Estimated by a model fitted to DFT

Crystal & Method & Remark & Result \\
\hline
rhombohedral CuAlO₂(01-12) covered by pyrite-type PdSb₂(100) & estimated r2SCAN+rVV10 & this method failed a lab check: work of separation & ideal work of separation (W_sep) 0.54 J m⁻² \\
trigonal PtSe₂(0001) covered by fcc Pb(100) & estimated r2SCAN+rVV10 & - & ideal work of separation (W_sep) 0.58 J m⁻² \\
cubic SrMg(110) covered by cubic CoSi₂(110) & estimated r2SCAN+rVV10 & - & ideal work of separation (W_sep) 2.46 J m⁻² \\
TiO₂(101) (P4₂/mnm) covered by hexagonal Ti₂GaC(0001) & estimated r2SCAN+rVV10 & this method failed a lab check: work of separation & ideal work of separation (W_sep) 3.72 J m⁻² \\
R-3m Bi2Se3(0001) on Fddd InOF(101) & estimated r2SCAN+rVV10 & - & ideal work of separation (W_sep) 0.26 J m⁻² \\
CsCl-type LiTl(110) covered by delafossite PtCoO₂(01-12) & estimated r2SCAN+rVV10 & - & ideal work of separation (W_sep) 2.25 J m⁻² \\
trigonal Pr₂O₂S(0001) covered by orthorhombic SrGd₂O₄(001) & estimated r2SCAN+rVV10 & - & ideal work of separation (W_sep) 1.07 J m⁻² \\
4H-CdBr₂(0001) [4H polytype] covered by trigonal AgScSe₂(10-10) & estimated r2SCAN+rVV10 & - & ideal work of separation (W_sep) 0.2 J m⁻² \\
cubic RhSi(100) covered by hexagonal Be(0001) & estimated r2SCAN+rVV10 & - & ideal work of separation (W_sep) 2.61 J m⁻² \\
C2/m Ca3V2O8(201) on I4/mmm Bi2O2Se(112) & estimated r2SCAN+rVV10 & - & ideal work of separation (W_sep) 0.56 J m⁻² \\
P6/mmm NbAu2(10-10) on Fm-3m HfN(100) & estimated r2SCAN+rVV10 & - & ideal work of separation (W_sep) 2.84 J m⁻² \\
4H-CdBr₂(0001) [4H polytype] covered by hexagonal BaAg₅(10-10) & estimated r2SCAN+rVV10 & this method failed a lab check: work of separation & ideal work of separation (W_sep) 0.57 J m⁻² \\
rhombohedral LiPb(11-20) covered by orthorhombic Pd₂B(110) & estimated r2SCAN+rVV10 & - & ideal work of separation (W_sep) 1.84 J m⁻² \\
hexagonal MoTe₂(0001) covered by tetragonal PtS(112) & estimated r2SCAN+rVV10 & - & ideal work of separation (W_sep) 0.67 J m⁻² \\
rhombohedral Sr₃P₂O₈(0001) covered by cubic Li₃Sb(111) & estimated r2SCAN+rVV10 & - & ideal work of separation (W_sep) 0.94 J m⁻² \\
Ag(001)/molybdenum disilicide-structured WSi₂(101) interface & estimated r2SCAN+rVV10 & this method has passed no lab check, and failed one on pairs that react & separation work 2.32 J m⁻² \\
P6/mmm TiB2(10-12) on Pnnm CaCl2(110) & estimated r2SCAN+rVV10 & this method failed a lab check: work of separation & ideal work of separation (W_sep) 0.93 J m⁻² \\
cubic LiCl(100) covered by tetragonal Zr₂Ni(101) & estimated r2SCAN+rVV10 & this method failed a lab check: work of separation & ideal work of separation (W_sep) 0.64 J m⁻² \\
P4/mmm NbRu(101) on F-43m ZnS(110) & estimated r2SCAN+rVV10 & this method failed a lab check: work of separation & ideal work of separation (W_sep) 2.16 J m⁻² \\
orthorhombic CoB(210) covered by hexagonal NiSb(10-11) & estimated r2SCAN+rVV10 & - & ideal work of separation (W_sep) 2.89 J m⁻² \\
orthorhombic antiperovskite Sr₃SiO(010) covered by cubic V₃Sn(100) & estimated r2SCAN+rVV10 & this method failed a lab check: work of separation & ideal work of separation (W_sep) 1.87 J m⁻² \\
orthorhombic BaGeO₃(001) covered by orthorhombic CoGe₂(110) & estimated r2SCAN+rVV10 & this method failed a lab check: work of separation & ideal work of separation (W_sep) 0.87 J m⁻² \\
cubic ScPd₃(100) covered by monoclinic Pd₇Se₂(001) & estimated r2SCAN+rVV10 & - & ideal work of separation (W_sep) 3.42 J m⁻² \\
P63/mmc C(0001) on I4/mmm Pa(110) & estimated r2SCAN+rVV10 & - & ideal work of separation (W_sep) 0.95 J m⁻² \\